{"compound": "Si3Ge(112) (P-4m2) [diamond structure (110)] with a BaSnO3(110) (Pm-3m) overlayer", "method": "ML-r2SCAN+rVV10 with HSE06 band edges", "valence band step from Si3Ge to BaSnO3 [eV]": -3.05}
{"compound": "CuBS2(101) (I-42d) with a Rb2TeCl6(111) (Fm-3m) overlayer", "method": "ML-r2SCAN+rVV10 with HSE06 band edges", "valence band step from CuBS2 to Rb2TeCl6 [eV]": -1.83}
{"compound": "KI(111) (Fm-3m) with a Na2PtO2(010) (Immm) overlayer", "method": "ML-r2SCAN+rVV10 with HSE06 band edges", "valence band step from KI to Na2PtO2 [eV]": 1.59}
{"compound": "TlI(010) (Cmcm) with a SnSe(100) (Pnma) overlayer", "method": "ML-r2SCAN+rVV10 with HSE06 band edges", "valence band step from TlI to SnSe [eV]": 0.71}
{"compound": "Fm-3m CaF2(111) on P-4m2 CdZnTe2(100) [zincblende (110)]", "method": "ML-r2SCAN+rVV10 with HSE06 band edges", "valence band step from CdZnTe2 to CaF2 [eV]": -4.89}
{"compound": "CuBSe2(101) (I-42d) with an AlSb(110) (F-43m) overlayer", "method": "ML-r2SCAN+rVV10 with HSE06 band edges", "valence band step from CuBSe2 to AlSb [eV]": 0.26}
{"compound": "MgZnO2(001) (Pnma) with a Ba2ZnAs2(010) (Ibam) overlayer", "method": "ML-r2SCAN+rVV10 with HSE06 band edges", "valence band step from MgZnO2 to Ba2ZnAs2 [eV]": 3.06}
{"compound": "CuInS2(103) (I-42d) with a BaO(100) (Fm-3m) overlayer", "method": "ML-r2SCAN+rVV10 with HSE06 band edges", "valence band step from CuInS2 to BaO [eV]": -0.45}
{"compound": "Cu2O(111) (Pn-3m) with an AsS2(100) (P21) overlayer", "method": "ML-r2SCAN+rVV10 with HSE06 band edges", "valence band step from Cu2O to AsS2 [eV]": -0.63}
{"compound": "Se(10-10) (P3121) with a ScNiSb(110) (F-43m) overlayer", "method": "ML-r2SCAN+rVV10 with HSE06 band edges", "valence band step from Se to ScNiSb [eV]": 0.46}
{"compound": "Tl2PtCl6(100) (Fm-3m) with a SmSF(001) (P4/nmm) overlayer", "method": "ML-r2SCAN+rVV10 with HSE06 band edges", "remark": "4f levels left out", "valence band step from Tl2PtCl6 to SmSF [eV]": 0.32}
{"compound": "Sb2Se3(100) (Pnma) with a Cs2Se3(010) (Cmc21) overlayer", "method": "ML-r2SCAN+rVV10 with HSE06 band edges", "valence band step from Sb2Se3 to Cs2Se3 [eV]": 0.57}
{"compound": "CdCl2(0001) (R-3m) with an InAs(111)A (F-43m) overlayer", "method": "ML-r2SCAN+rVV10 with HSE06 band edges", "valence band step from CdCl2 to InAs [eV]": 4.34}
{"compound": "AlSb(100) (F-43m) with a CdSe(110) (F-43m) overlayer", "method": "ML-r2SCAN+rVV10 with HSE06 band edges", "valence band step from AlSb to CdSe [eV]": -1.05}
{"compound": "LaAsTe(101) (Pnma) with a LaOF(001) (P4/nmm) overlayer", "method": "ML-r2SCAN+rVV10 with HSE06 band edges", "valence band step from LaAsTe to LaOF [eV]": -3.19}
{"compound": "B6P(10-11) (R-3m) with a BeTe(110) (F-43m) overlayer", "method": "ML-r2SCAN+rVV10 with HSE06 band edges", "valence band step from B6P to BeTe [eV]": 0.66}
{"compound": "I41/a ZrGeO4(001) on C2/c SrSiO3(10-1)", "method": "ML-r2SCAN+rVV10 with HSE06 band edges", "valence band step from SrSiO3 to ZrGeO4 [eV]": -0.05}
{"compound": "Pnma YCrO3(100) on Fdd2 Ba3P4(110)", "method": "ML-r2SCAN+rVV10 with HSE06 band edges", "valence band step from Ba3P4 to YCrO3 [eV]": -2.31}
{"compound": "Cu2O(111) (Pn-3m) with a ZnRh2O4(110) (Fd-3m) overlayer", "method": "ML-r2SCAN+rVV10 with HSE06 band edges", "valence band step from Cu2O to ZnRh2O4 [eV]": -0.41}
{"compound": "MoS2(0001) (R3m) with a NaHoS2(10-14) (R-3m) overlayer", "method": "ML-r2SCAN+rVV10 with HSE06 band edges", "remark": "4f levels left out", "valence band step from MoS2 to NaHoS2 [eV]": -0.10}
{"compound": "B6As(10-11) (R-3m) with a ZnAl2Te4(100) (I-4) overlayer", "method": "ML-r2SCAN+rVV10 with HSE06 band edges", "valence band step from B6As to ZnAl2Te4 [eV]": 1.23}
{"compound": "RbYS2(10-14) (R-3m) with a MgPdF6(01-12) (R-3) overlayer", "method": "ML-r2SCAN+rVV10 with HSE06 band edges", "valence band step from RbYS2 to MgPdF6 [eV]": -3.29}
{"compound": "F-43m AlP(111)A on Pbca HfO2(011)", "method": "ML-r2SCAN+rVV10 with HSE06 band edges", "valence band step from HfO2 to AlP [eV]": 3.17}
{"compound": "ScN(100) (Fm-3m) with an AlN(11-20) (P63mc) overlayer", "method": "ML-r2SCAN+rVV10 with HSE06 band edges", "valence band step from ScN to AlN [eV]": -1.42}
{"compound": "ZrCoBi(100) (F-43m) with a BaS(100) (Fm-3m) overlayer", "method": "ML-r2SCAN+rVV10 with HSE06 band edges", "valence band step from ZrCoBi to BaS [eV]": -2.27}
{"compound": "RbLaS2(0001) (R-3m) with a Na3As(0001) (P63/mmc) overlayer", "method": "ML-r2SCAN+rVV10 with HSE06 band edges", "valence band step from RbLaS2 to Na3As [eV]": 2.32}
{"compound": "Fm-3m SrCl2(110) on Imma Zn2SnO4(010) [spinel (110)]", "method": "ML-r2SCAN+rVV10 with HSE06 band edges", "valence band step from Zn2SnO4 to SrCl2 [eV]": -0.98}
{"compound": "K2PtCl4(201) (P4/mmm) with a CdCN2(01-12) (R-3m) overlayer, coincidence cell 2", "method": "ML-r2SCAN+rVV10 with HSE06 band edges", "valence band step from K2PtCl4 to CdCN2 [eV]": 1.13}
{"compound": "P4mm BaTiO3(110) on Fm-3m LuN(100)", "method": "ML-r2SCAN+rVV10 with HSE06 band edges", "valence band step from LuN to BaTiO3 [eV]": -2.96}
{"compound": "MgSe2(110) (Pa-3) with a BaTiSi3O9(0001) (P-6c2) overlayer", "method": "ML-r2SCAN+rVV10 with HSE06 band edges", "valence band step from MgSe2 to BaTiSi3O9 [eV]": -2.26}
{"compound": "F-43m YNiSb(110) on I41/a BaWO4(001), fit 2", "method": "ML-r2SCAN+rVV10 with HSE06 band edges", "valence band step from BaWO4 to YNiSb [eV]": 4.95}
{"compound": "WSe2(0001) (P63/mmc) with a Cs2S(100) (Pnma) overlayer", "method": "ML-r2SCAN+rVV10 with HSE06 band edges", "valence band step from WSe2 to Cs2S [eV]": 0.71}